Neural-network predictions for materials that may not exist

Calculations on the interface between NbSn$_{2}$ and Cd$_{2}$SeTe(001) with ML-DFT (r2SCAN) yield an interfacial energy γ of 0.69 J/m^2. With ML-DFT (r2SCAN), we obtain for NbB2 on AlAs(001) an interfacial energy γ of 1.51 J/m^2. Calculations on the interface between LaPt$_{5}$ and AlGaSb$_{2}$(110) with ML-DFT (r2SCAN) yield an interfacial energy γ of -0.12 J/m^2. Calculations on RhGe on 3C-SiC(110) with ML-DFT (r2SCAN) yield an interfacial energy γ of 1.89 J/m^2. Calculations on the interface between Ir$_{2}$Si and InGaAs$_{2}$(110) with ML-DFT (r2SCAN) yield an interfacial energy γ of 0.96 J/m^2. With ML-DFT (r2SCAN), we obtain for the interface between LaPt$_{5}$ and diamond(001) an interfacial energy γ of 4.23 J/m^2. Calculations on the interface between V$_{3}$Ir and InGaP$_{2}$(110) with ML-DFT (r2SCAN) yield an interfacial energy γ of 0.97 J/m^2. Calculations on MgIn on Cd2SeTe(001) with ML-DFT (r2SCAN) yield an interfacial energy γ of -0.44 J/m^2. With ML-DFT (r2SCAN), we obtain for the interface between AuAl$_{2}$ and BeTe(110) an interfacial energy γ of 0.95 J/m^2. Calculations on the interface between HfGa$_{2}$ and c-BN(110) with ML-DFT (r2SCAN) yield an interfacial energy γ of 3.10 J/m^2. Calculations on the interface between MoSi$_{2}$ and BeTe(110) with ML-DFT (r2SCAN) yield an interfacial energy γ of 2.11 J/m^2. Calculations on the interface between TiPt$_{8}$ and AlP(110) with ML-DFT (r2SCAN) yield an interfacial energy γ of -0.19 J/m^2. With ML-DFT (r2SCAN), we obtain for the interface between Pd$_{3}$Sn and AlGaN$_{2}$(0001) an interfacial energy γ of 1.50 J/m^2. Calculations on the interface between LaZn and Si(110), with interfacial Bi with ML-DFT (r2SCAN) yield an interfacial energy γ of -0.44 J/m^2. Calculations on the interface between YPt$_{3}$ and 6H-SiC(000$\bar{1}$) with ML-DFT (r2SCAN) yield an interfacial energy γ of 0.89 J/m^2. With ML-DFT (r2SCAN), we obtain for the interface between Mg$_{5}$Ga$_{2}$ and Ge(111) an interfacial energy γ of 0.39 J/m^2. Calculations on the interface between VP and In$_{2}$AsP(001) with ML-DFT (r2SCAN) yield an interfacial energy γ of 1.38 J/m^2. With ML-DFT (r2SCAN), we obtain for the interface between Zr$_{3}$Ga$_{2}$ and AlN(10$\bar{1}$0) an interfacial energy γ of 1.73 J/m^2. With ML-DFT (r2SCAN), we obtain for Ni4B3 on Si(001), with segregated N an interfacial energy γ of 0.59 J/m^2. With ML-DFT (r2SCAN), we obtain for the interface between Cr$_{3}$Ga and Si(111), with interfacial As an interfacial energy γ of 0.85 J/m^2. Calculations on the interface between Pd$_{5}$In$_{3}$ and Cd$_{2}$SeTe(110) with ML-DFT (r2SCAN) yield an interfacial energy γ of 0.71 J/m^2. Calculations on the interface between V$_{2}$AlC and BP(001) with ML-DFT (r2SCAN) yield an interfacial energy γ of 1.05 J/m^2. Calculations on the interface between Re$_{3}$B and diamond(111) with ML-DFT (r2SCAN) yield an interfacial energy γ of 3.97 J/m^2. With ML-DFT (r2SCAN), we obtain for the interface between V$_{3}$Pt and CdS(0001) an interfacial energy γ of 0.59 J/m^2.